Estimates for ideal, clean interfaces

ML-predicted r2SCAN+rVV10 predicts that tetragonal Mo₅Si₃ (100)/orthorhombic Nb₅B₆ (010) has a work of separation W_sep of 4.8 J m⁻². ML-predicted r2SCAN+rVV10 gives Co(0001) on SiO2(001) (α-cristobalite structure) (remark: this method failed a lab check: a work of adhesion's change between two substrates) a work of separation W_sep of 2 J m⁻². ML-predicted r2SCAN+rVV10 predicts that tetragonal Mo₂B (211)/cubic YbHg (110) has a work of separation W_sep of 2.7 J m⁻². ML-predicted r2SCAN+rVV10 predicts that P6/mmm LaGa2(0001) on Cmc21 Si2N2O(100) (remark: this method failed a lab check: work of separation) has a work of separation W_sep of 4 J m⁻². ML-predicted r2SCAN+rVV10 predicts that P3121 BaZnO2(01-12) on I-42d CdGeAs2(101) has a work of separation W_sep of 0.8 J m⁻². ML-predicted r2SCAN+rVV10 gives orthorhombic Li₂PdO₂ (011)/orthorhombic ScAlN₂ (100) [wurtzite (11-20)] a work of separation W_sep of 1.3 J m⁻². ML-predicted r2SCAN+rVV10 predicts that cubic TiIr₃ (111)/high-temperature BaSiO₃ (001) (remark: this method failed a lab check: work of separation) has a work of separation W_sep of 1.2 J m⁻². ML-predicted r2SCAN+rVV10 gives monoclinic Cu₂SiS₃ (010)/ferroelectric orthorhombic HfO₂ (110) a work of separation W_sep of 1.8 J m⁻². ML-predicted r2SCAN+rVV10 gives cubic C (111)/trigonal HfS₂ (0001) a work of separation W_sep of 0.7 J m⁻². ML-predicted r2SCAN+rVV10 predicts that cubic ScAl₃ (111)/trigonal MgCl₂ (0001) (remark: this method failed a lab check: work of separation) has a work of separation W_sep of 0.2 J m⁻². ML-predicted r2SCAN+rVV10 gives a K (110) coating on X2 oxyorthosilicate-type Y₂SiO₅ (001) (remark: this method failed a lab check: a work of adhesion's change between two substrates) a work of separation W_sep of 0.6 J m⁻². ML-predicted r2SCAN+rVV10 predicts that I4/mcm Hf2Si(001) on P21/c Ag2SiS3(001) (remark: this method failed a lab check: work of separation) has a work of separation W_sep of 2.7 J m⁻². ML-predicted r2SCAN+rVV10 gives cubic SrHg (100)/hexagonal Zr (0001) a work of separation W_sep of 2.4 J m⁻². ML-predicted r2SCAN+rVV10 predicts that cubic VN (100)/hexagonal TaB₂ (101̄2) has a work of separation W_sep of 2.9 J m⁻². ML-predicted r2SCAN+rVV10 gives inverse perovskite Ti₃InN (100)/rhombohedral NaInSe₂ (011̄2) (remark: this method failed a lab check: work of separation) a work of separation W_sep of 2.2 J m⁻². ML-predicted r2SCAN+rVV10 gives orthorhombic HfSi₂ (010)/cubic NaCl (100) (remark: this method failed a lab check: work of separation) a work of separation W_sep of 0.2 J m⁻². ML-predicted r2SCAN+rVV10 gives TiSi₂ (010) (Cmcm)/cubic Mo₃Ge (100) a work of separation W_sep of 4.6 J m⁻². ML-predicted r2SCAN+rVV10 predicts that B2 YbIn (100)/tetragonal BiOF (001) (remark: this method failed a lab check: work of separation) has a work of separation W_sep of 1.3 J m⁻². ML-predicted r2SCAN+rVV10 gives hexagonal FeSn (101̄0)/monoclinic Nb₂Se₃ (101̄) a work of separation W_sep of 0.9 J m⁻². ML-predicted r2SCAN+rVV10 predicts that TaN (112̄0) (P6̄2m)/cubic RbF (100) (remark: this method failed a lab check: work of separation) has a work of separation W_sep of 0.3 J m⁻². ML-predicted r2SCAN+rVV10 gives hexagonal close-packed Lu (0001)/hexagonal Ti (101̄0) a work of separation W_sep of 3.4 J m⁻². ML-predicted r2SCAN+rVV10 predicts that NaCl-type HgPo (100)/α-Al (100) has a work of separation W_sep of 1.2 J m⁻². ML-predicted r2SCAN+rVV10 gives C2/m Ni3Sn4(100) on R-3m NaYS2(10-14) (remark: this method failed a lab check: work of separation) a work of separation W_sep of 1.4 J m⁻². ML-predicted r2SCAN+rVV10 gives full-Heusler Co₂MnAl (111)/cubic RuAl (110) a work of separation W_sep of 4.3 J m⁻². ML-predicted r2SCAN+rVV10 gives Cmcm ScGe(111) on Fm-3m Rh(111) a work of separation W_sep of 3.8 J m⁻². ML-predicted r2SCAN+rVV10 predicts that P21/c Pd7Se2(001) on P-421c Pd4Se(100) has a work of separation W_sep of 3 J m⁻². ML-predicted r2SCAN+rVV10 predicts that cubic ScPd₃ (110)/hexagonal HfB₂ (112̄0) has a work of separation W_sep of 4.1 J m⁻². ML-predicted r2SCAN+rVV10 gives ilmenite-type CaSnO₃ (0001)/tetragonal SrCu₂O₂ (100) a work of separation W_sep of 1.3 J m⁻². ML-predicted r2SCAN+rVV10 gives Fd-3m YIr2(110) on Fd-3m La2Zr2O7(110) (remark: this method failed a lab check: work of separation) a work of separation W_sep of 1.2 J m⁻². ML-predicted r2SCAN+rVV10 gives CrB-type TaB (001)/fluorite-type DyH₂ (111) a work of separation W_sep of 2.7 J m⁻². ML-predicted r2SCAN+rVV10 gives P42/n Zr3Si(110) on Pnma Cr3C2(001) a work of separation W_sep of 4.2 J m⁻². ML-predicted r2SCAN+rVV10 gives yellow TlI (001)/tetragonal CuGaSe₂ (110) a work of separation W_sep of 0.4 J m⁻².